compound; symmetry; method; direct absorption edge (α = 1 μm⁻¹) [eV]
Co6OF11; Amm2, orthorhombic; ML-r2SCAN+U shifted to the HSE06 gap; 2.56